Approximate values: calculated results with some random noise added.

For the electron barrier from the lower sheet into the upper of monolayer BiOCl stacked on monolayer PdS2, approximate r2SCAN+rVV10 with HSE06 band edges yields about -1.0 eV.
Our approximate r2SCAN+rVV10 with HSE06 band edges estimate of the electron barrier from the lower sheet into the upper for Sb2Te2Se on PtSe2 is about -0.40 eV.
Applied to monolayer GaSe stacked on monolayer BiI3, approximate r2SCAN+rVV10 with HSE06 band edges gives the electron barrier from the lower sheet into the upper as 1.45 eV.
Approximate r2SCAN+rVV10 with HSE06 band edges | In2Se3-tet on MoSe2 | electron barrier from the lower sheet into the upper | -0.43 eV
The approximate r2SCAN+rVV10 with HSE06 band edges number for the electron barrier from the lower sheet into the upper of monolayer LaOBr stacked on monolayer WSe2 is about 1.41 eV.
Going by approximate r2SCAN+rVV10 with HSE06 band edges, the electron barrier from the lower sheet into the upper for monolayer WSTe stacked on monolayer MoxW1−xSe2 (x = 0.5) should be about 1.2 eV.
The approximate r2SCAN+rVV10 with HSE06 band edges prediction for the electron barrier from the lower sheet into the upper of monolayer PdSe2 stacked on monolayer MoTeS is 1.2 eV.
With approximate r2SCAN+rVV10 with HSE06 band edges, the electron barrier from the lower sheet into the upper for monolayer PtSTe stacked on monolayer MoxW1−xS2 (x = 0.25) is about 0.38 eV.
Approximate r2SCAN+rVV10 with HSE06 band edges electron barrier from the lower sheet into the upper for TiNBr on Bi2Te2Se (remark: unreliable, as it has next to no gap): about -0.5 eV.
If approximate r2SCAN+rVV10 with HSE06 band edges is used for monolayer LaOBr stacked on monolayer MoO3, the resulting electron barrier from the lower sheet into the upper is 4.77 eV.
As for arsenene on Sb2Te2Se, the electron barrier from the lower sheet into the upper with approximate r2SCAN+rVV10 with HSE06 band edges comes out at about 0.93 eV.
What does approximate r2SCAN+rVV10 with HSE06 band edges give for the electron barrier from the lower sheet into the upper of monolayer CF stacked on monolayer CdI2? -0.35 eV.
The electron barrier from the lower sheet into the upper for monolayer HfS2 stacked on monolayer MoSTe (remark: unreliable, as it has next to no gap), according to approximate r2SCAN+rVV10 with HSE06 band edges, is -0.77 eV.
Our approximate r2SCAN+rVV10 with HSE06 band edges estimate of the electron barrier from the lower sheet into the upper for monolayer ZrSe3 stacked on monolayer PtTe2 (remark: unreliable, as it has next to no gap) is about -0.79 eV.
Estimated electron barrier from the lower sheet into the upper for monolayer TiNBr stacked on monolayer GaTe (remark: unreliable, as it has next to no gap) (approximate r2SCAN+rVV10 with HSE06 band edges): about -1.27 eV.
Result for monolayer PtTeS stacked on monolayer arsenene, approximate r2SCAN+rVV10 with HSE06 band edges level, electron barrier from the lower sheet into the upper: -1.5 eV.
